Estimates for ideal, clean interfaces

surrogate r2SCAN+rVV10 run on CaO₂H₂(0001) with a LaOS(110) overlayer finished: work of separation = 0.8 J/m²